# Estimates from a network trained on simulations for known or invented materials (not simulated directly)

ML-r²SCAN run on a-Si0.72Sc0.2Sr0.08OxNy (N/(N+O) = 0.09) (remark: a learned potential made the glass) finished: ΔEf = -2.90 eV/atom